Surrogate-model predictions for materials that may not exist (not simulated directly).

With ML-r2SCAN, we obtain for the (010) surface of PSN in Cc an ionization potential of 7.04 eV.
Calculations on a native Te interstitial (Te(i)) in CaCd2Te3 in Cc, No. 9 with ML-r2SCAN+rVV10 with HSE06 band edges (remark: further charges may be stable) yield a transition level above valence band (+1/0) of 0.39 eV.
With ML-r2SCAN+rVV10, we obtain for glassy Ti29.5Al6.5O54.4N9.6 (remark: a learned potential made the glass) a formation energy of -3.01 eV/atom.
With ML-r2SCAN+rVV10, we obtain for 2L-TaTe2 (SG 160) (remark: this method failed a lab check) a work of separation of 0.413 J/m².
With ML-r2SCAN+rVV10 with HSE06 band edges, we obtain for Sn incorporated on the In sublattice (Sn(In)) in InP in F-43m, No. 216 (remark: further charges may be stable) a transition level above valence band (+1/0) of 1.39 eV.
Calculations on the (110) surface of CuInS2 in I-42d with ML-r2SCAN+rVV10 yield an ionization potential of 5.23 eV.
Calculations on Cd2SeTe(001) contacted by Nb3In with ML-r2SCAN yield an interface energy of 0.40 J/m².
With ML-HSE06, we obtain for RaZn(CO3)2 (10-14) in R-3, No. 148 (from the bulk band edges) an ionization potential of 7.06 eV.
Calculations on Ca2CoSi2S7 in P-421m, No. 113 with ML-HSE06 yield a predicted band gap of 3.19 eV.
Calculations on YMn6Co2Si4 in P6/mmm, No. 191 with ML-r2SCAN yield a plasma frequency of 2.27 eV.
With ML-r2SCAN, we obtain for K3FeCuTe3Pt in Cm, No. 8 a static permittivity of 11.6.
Calculations on amorphous Si76Ge24 oxide with ML-r2SCAN+rVV10 (remark: a learned potential made the glass) yield a formation energy of -2.66 eV/atom.